Q: What does ML-HSE06 hybrid DFT give for Te vacancy in Ag2CdSiTe2Se2 (space group C2) (remark: further charges may be stable)?
A: The (-/0) CTL above the VBM is 1.04 eV.

Q: What does ML-DD-RSH-CAM give for Be_{B} in low-pressure magnesium boronitride (remark: further charges may be stable)?
A: The (-/0) CTL above the VBM is 1.44 eV.

Q: What does ML-r²SCAN with HSE06 band edges give for Li_{Cd} in Al6Cd4MoO16 (space group I-43m) (remark: further charges may be stable)?
A: The (-/0) CTL above the VBM is 1.76 eV.

Task: estimate the ML-HSE06 hybrid DFT result for V_{F} in FO2RaSb (space group Cmcm) (remark: further charges may be stable).
Answer: (-/0) CTL above the VBM 3.76 eV

Task: estimate the ML-HSE06 hybrid DFT result for Zn_{Ge} in ordered GeSe0.875S0.125 (space group P-1) (remark: further charges may be stable).
Answer: (-/0) CTL above the VBM 1.28 eV

Task: estimate the ML-r²SCAN with HSE06 band edges result for Cl_{O} in dibarium titanate (Ba2TiO4) (space group P2_1/c) (remark: further charges may be stable).
Answer: (-/0) CTL above the VBM 5.08 eV

Task: estimate the ML-HSE06 hybrid DFT result for interstitial H in BeO (space group P63mc) (remark: further charges may be stable).
Answer: (-/0) CTL above the VBM 5.67 eV

Q: What does ML-r²SCAN with HSE06 band edges give for Ga vacancy in Ag2Ga2SeS3 (space group P-4n2) (remark: further charges may be stable)?
A: The (-/0) CTL above the VBM is 0.64 eV.

Q: What does ML-HSE06 hybrid DFT give for Ir_{Ga} in ordered Ga0.2Al0.8P (space group Imm2) (remark: further charges may be stable)?
A: The (-/0) CTL above the VBM is 1.45 eV.

Q: What does ML-HSE06 hybrid DFT give for Cl_{O} in calcium monoaluminate (CaAl2O4) (space group P2_1/m) (remark: further charges may be stable)?
A: The (-/0) CTL above the VBM is 6.22 eV.

Q: What does ML-r²SCAN+rVV10 with HSE06 band edges give for Se_{I} in rubidium triiodide (RbI3) (space group Pnma) (remark: further charges may be stable)?
A: The (-/0) CTL above the VBM is 1.21 eV.

Q: What does ML-HSE06 hybrid DFT give for Y on Cd's site in Cu2CdSiS4 (space group Pmn21) (remark: further charges may be stable)?
A: The (-/0) CTL above the VBM is 2.22 eV.

Task: estimate the ML-r²SCAN+rVV10 with HSE06 band edges result for Al_{Ge} in germanium(II) sulfide (GeS) (space group Pnma) (remark: further charges may be stable).
Answer: (-/0) CTL above the VBM 1.00 eV

Q: What does ML-r²SCAN+rVV10 with HSE06 band edges give for Ge_{S} in Co2GeS4 (space group I-4) (remark: further charges may be stable)?
A: The (-/0) CTL above the VBM is 1.49 eV.

Q: What does ML-DD-RSH-CAM give for N_{Sb} in AlHf2Pd2Sb (space group I-42d) (remark: further charges may be stable)?
A: The (-/0) CTL above the VBM is 0.29 eV.

Task: estimate the ML-r²SCAN with HSE06 band edges result for V_{O} in barium carbonate (BaCO3) (space group Pnma) (remark: further charges may be stable).
Answer: (-/0) CTL above the VBM 5.95 eV

Task: estimate the ML-r²SCAN+rVV10 with HSE06 band edges result for Mg_{In} in indium monophosphide (InP) (space group F-43m) (remark: further charges may be stable).
Answer: (-/0) CTL above the VBM 0.04 eV

Q: What does ML-DD-RSH-CAM give for Mg_{Pr} in B5O12Pr3 (space group Pmna) (remark: further charges may be stable; 4f levels left out)?
A: The (-/0) CTL above the VBM is 1.94 eV.

Q: What does ML-HSE06 hybrid DFT give for N_{O} in Al2B2F2O6Sn (space group I4_1/amd) (remark: further charges may be stable)?
A: The (-/0) CTL above the VBM is 1.89 eV.

Q: What does ML-r²SCAN with HSE06 band edges give for Al on Hf's site in HfOS (space group P213) (remark: further charges may be stable)?
A: The (-/0) CTL above the VBM is 0.64 eV.

Q: What does ML-HSE06 hybrid DFT give for C_{O} in dicalcium pyrophosphate (Ca2P2O7) (space group C2/m) (remark: further charges may be stable)?
A: The (-/0) CTL above the VBM is 3.41 eV.

Task: estimate the ML-HSE06 hybrid DFT result for C_{P} in zinc germanium diphosphide (ZnGeP2) (space group I-42d) (remark: further charges may be stable).
Answer: (-/0) CTL above the VBM 0.02 eV

Task: estimate the ML-r²SCAN with HSE06 band edges result for Mn_{Mg} in MgSe3Zn2 (space group Cc) (remark: further charges may be stable).
Answer: (-/0) CTL above the VBM 3.08 eV

Task: estimate the ML-r²SCAN with HSE06 band edges result for a vanadium-on-Ca antisite defect in Ca24O36Ru5V (space group P-3) (remark: further charges may be stable).
Answer: (-/0) CTL above the VBM 1.79 eV